Machine-learning estimates for real and hypothetical materials (not first-principles results):

At the ML-r²SCAN+U level, CrRhF₆ (P-1, #2) shows a predicted minimum direct band gap of 1.76 eV. At the ML-r²SCAN+rVV10 level, L12 Ni₃Si(110) with a fluorite-type NiSi₂(111) overlayer shows a contact potential difference V_CPD of 0.22 eV. According to ML-r²SCAN+rVV10 shifted to the HSE06 gap, AsH12C8N3O4 (I-4) has a predicted absorption onset relative to the band gap of 0.095 eV. According to ML-r²SCAN, Sr₁₀Si₆NiIr₃Pt₈ (P4/mbm, #127) has a real relative permittivity (n² − k²) at 633 nm of 0.6. At the ML-r²SCAN shifted to the HSE06 gap + spin-orbit coupling level, Tl₂Mg(TeO₃)₂ (R-3m, #166) shows an ideal solar cell efficiency for a 0.5 μm thick absorber with direct absorption only of 1.2 %. At the ML-r²SCAN level, Sr2Pd3In (Cm) shows a crystal binding energy relative to isolated atoms of 3.70 eV/atom. According to ML-r²SCAN+U, CdSr15Cu8O24 (C2) has a net magnetic moment μ of 0.000 Bohr magnetons per atom. At the ML-r²SCAN level, LaTi2Ga9 (P4/mmm) shows an ε2^inter(3 eV) of 17.7. According to ML-r²SCAN, InAgF4 (Cmm2) has a strongest IR peak position of 416 1/cm. At the ML-r²SCAN+rVV10 level, ZrOs2Pd (I4/mmm) shows a net magnetic moment μ of 0.000 Bohr magnetons per atom. According to ML-r²SCAN+rVV10 shifted to the HSE06 gap, C18H12S2O4Sr (P-1) has a long-wavelength birefringence of 0.43. At the ML-r²SCAN+rVV10 level, Ga₃Te₂Se₂ (C2/m, #12) (remark: probably metallic, and in good metals electrons carry most of the heat) shows a lower limit of lattice thermal conductivity of 0.493 W m⁻¹ K⁻¹.